# Estimates from a network trained on simulations (not first-principles results)

We ran ML-GGA-PBEsol on Al1 As1 Mg1 S1 [R3m] and found that its predicted E<sub>g</sub> is 1.77 eV.
When Zr on Bi's site in Bi6ZrO8(PO4)2 [C2] is calculated with ML-r2SCAN with HSE06 band edges (remark: further charges may be stable), the (1+/0) defect level above the top of the valence band is 3.80 eV.
We ran ML-r2SCAN with HSE06 band edges on antisite lithium on the phosphorus sublattice in Li2 P2 Ra1 [I4/mmm] (remark: further charges may be stable) and found that its (1+/0) defect level above the top of the valence band is 0.46 eV.
When Pnma Sr2Sn(001) on P41212 TeO2(100) is calculated with ML-r2SCAN+rVV10 with HSE06 band edges, the band offset VBM(Sr<sub>2</sub>Sn) − VBM(TeO<sub>2</sub>) is 2.87 eV.